Approximate values from a learned model for possibly hypothetical materials (not calculations).

Task: estimate the ML-r²SCAN+U result for B2Cr3O12 (P-1, #2).
Answer: mh* 13.6 m_e

Task: estimate the ML-HSE06 + SOC result for GaAs0.125Sb0.875/In0.8125Al0.1875As on GaSb(001) (remark: this method failed a lab check).
Answer: VBM of the first layer relative to the second layer 0.58 eV

Q: What does ML-r²SCAN+rVV10 give for Ir4KSb12 (Im-3, #204)?
A: The heat of formation is -0.36 eV atom⁻¹.

Task: estimate the ML-DFT (r2SCAN) result for Ga2InBeLiAs4 (P4/mnc, #128).
Answer: K0 62 GPa

Q: What does ML-r²SCAN with HSE06 band edges give for Al on Mg's site in MgSO4·H2O (C2/c) (remark: further charges may be stable)?
A: The transition level ε(-1/0) measured from the VBM is 6.01 eV.

Q: What does ML-DFT (r2SCAN) give for a dilute Sn dopant in Ru (P6_3/mmc, #194)?
A: The solution energy referenced to the solute's elemental chemical potential is 0.83 eV.

Q: What does ML-r²SCAN+D3 give for amorphous S-Ge (9 at.% Ge, balance S) (remark: a learned potential made the glass)?
A: The estimated Eg (without band tails) is 2.50 eV.

Q: What does ML-DFT (r2SCAN) give for the NaGeOsO5 (1 0 0) surface (C2/c, #15)?
A: The IP is 5.59 eV.